Estimates for ideal, clean interfaces

According to ML-r2SCAN+rVV10, rhombohedral HgIn(10-14) grown on hexagonal Zr(10-11) has a work of separation of 2.6 J/m².
According to ML-r2SCAN+rVV10, rhombohedral BaSnF6(01-12) grown on NaCl-type TbN(100) has a work of separation of 1.1 J/m².
According to ML-r2SCAN+rVV10, orthorhombic Ti9Se2(010) grown on C11b TaNi2(001) has a work of separation of 3.4 J/m².
According to ML-r2SCAN+rVV10, tetragonal MoSi2(001) grown on tetragonal BiOBr(001) (remark: this method failed a lab check: work of separation) has a work of separation of 0.4 J/m².
According to ML-r2SCAN+rVV10, P63/mmc La(0001) on P63/mmc Pt2Si3(0001) has a work of separation of 3.4 J/m².
At the ML-r2SCAN+rVV10 level, cubic RhSi(110) grown on marcasite-type NiSb2(101) shows a work of separation of 1.7 J/m².
According to ML-r2SCAN+rVV10, cubic MgAg(100) grown on rhombohedral Y6WO12(01-12) (remark: this method failed a lab check: work of separation) has a work of separation of 1 J/m².
According to ML-r2SCAN+rVV10, MgCu2-type ScNi2(111) grown on cubic Na2Se(111) (remark: this method failed a lab check: work of separation) has a work of separation of 1.2 J/m².
According to ML-r2SCAN+rVV10, trigonal Hf2N2S(0001) grown on orthorhombic Ag2GeS3(100) has a work of separation of 0.6 J/m².
At the ML-r2SCAN+rVV10 level, full-Heusler Co2MnGe(110) grown on full-Heusler Co2MnSn(111) shows a work of separation of 4.3 J/m².
According to ML-r2SCAN+rVV10, P21/m Nb2Se3(10-1) on Cmc21 HfGeTe4(010) (remark: this method failed a lab check: work of separation) has a work of separation of 0.2 J/m².
At the ML-r2SCAN+rVV10 level, orthorhombic CaTi2O4(010) grown on tetragonal CuAu(110) shows a work of separation of 2.1 J/m².
According to ML-r2SCAN+rVV10, tetragonal BaZrN2(001) grown on B1 MgO(100) has a work of separation of 0.7 J/m².
At the ML-r2SCAN+rVV10 level, rhombohedral Ni3Se2(10-11) grown on orthorhombic SrCaGe(100) (remark: this method failed a lab check: work of separation) shows a work of separation of 1.2 J/m².
At the ML-r2SCAN+rVV10 level, β-TeO3(01-12) grown on inverse perovskite K3AuO(110) shows a work of separation of 1.7 J/m².
At the ML-r2SCAN+rVV10 level, diamond-type C(111) covered by Y(0001) (remark: this method failed its lab check) shows a work of separation of 2.3 J/m².
At the ML-r2SCAN+rVV10 level, tetragonal TaMoN(001) grown on tetragonal Ti4O5(100) shows a work of separation of 1.9 J/m².
At the ML-r2SCAN+rVV10 level, tetragonal NbPd3(001) grown on tetragonal Bi2O2Te(103) (remark: this method failed a lab check: work of separation) shows a work of separation of 2.5 J/m².
At the ML-r2SCAN+rVV10 level, Pnnm CrB4(001) on Fm-3m Ir(110) shows a work of separation of 4.9 J/m².
According to ML-r2SCAN+rVV10, body-centered cubic Mo(100) grown on cubic CaSe(100) (remark: this method failed a lab check: work of separation) has a work of separation of 1.3 J/m².
At the ML-r2SCAN+rVV10 level, tetragonal Ti5Si4(100) grown on rhombohedral BaNiF6(11-20) (remark: this method failed a lab check: work of separation) shows a work of separation of 4.2 J/m².
According to ML-r2SCAN+rVV10, Pd(111) on Mg-ended MgB2(0001) (aluminium diboride structure) (remark: this method has passed no lab check, and failed one on pairs that react) has a work of separation of 4 J/m².
According to ML-r2SCAN+rVV10, P4/mmm FePt(001) on Im-3m V(100) has a work of separation of 5.3 J/m².
According to ML-r2SCAN+rVV10, orthorhombic TlF3(010) grown on rhombohedral SrNiF6(11-20) has a work of separation of 0.2 J/m².
According to ML-r2SCAN+rVV10, P213 CoSi(100) on Pm-3m CsAu(110) (remark: this method failed a lab check: work of separation) has a work of separation of 1.1 J/m².
According to ML-r2SCAN+rVV10, cubic V3Sb(100) grown on CdI2-type PdTe2(0001) has a work of separation of 2.4 J/m².
At the ML-r2SCAN+rVV10 level, I-42d CuGaSe2(110) on Fddd Sc2Se3(001) shows a work of separation of 1 J/m².
According to ML-r2SCAN+rVV10, Fm-3m ScSe(100) on Pnnm FeP2(101) (remark: this method failed a lab check: work of separation) has a work of separation of 2.2 J/m².
At the ML-r2SCAN+rVV10 level, fcc Cu(100) grown on face-centered cubic Al(111) shows a work of separation of 3.2 J/m².
At the ML-r2SCAN+rVV10 level, tetragonal TiAl(001) grown on cubic ScPt(110) shows a work of separation of 3.7 J/m².
At the ML-r2SCAN+rVV10 level, tetragonal PaAs2(001) grown on hexagonal TaB2(10-11) shows a work of separation of 1.6 J/m².
At the ML-r2SCAN+rVV10 level, Mo2N(001) covered by RuAl(110) (remark: this method has passed no lab check, and failed one on pairs that react) shows a work of separation of 3.8 J/m².